Within ML-r2SCAN+rVV10 with HSE06 band edges, Ge on In's site in HgIn2GeP4 (I-42m) (in the growth that favours it most) (remark: further charges may be stable) is found to have a formation energy with Fermi level in mid gap of 0.2 eV.

Within ML-r2SCAN with HSE06 band edges, a barium substitutional on rubidium in monoclinic Rb2WO4 (rubidium tungstate) (C2/m) (at the chemical potential limit most favorable to the defect) (remark: further charges may be stable) is found to have a formation energy with Fermi level in mid gap of -0.9 eV.

Within ML-r2SCAN with HSE06 band edges, a carbon substitutional on nitrogen in triclinic Sr2CrN3 (strontium chromium nitride) (P-1) (at the chemical potential limit most favorable to the defect) (remark: further charges may be stable) is found to have a formation energy with Fermi level in mid gap of 0.8 eV.

A copper substitutional on zinc in tetragonal ordered Cd0.75Zn0.25Te (I-42m) was studied in an ML model of the study of a defect (r2SCAN+rVV10, against HSE06's band edges) (remark: further charges may be stable), where its defect's formation energy in mid-gap, under the growth that favours it equals 0.1 eV.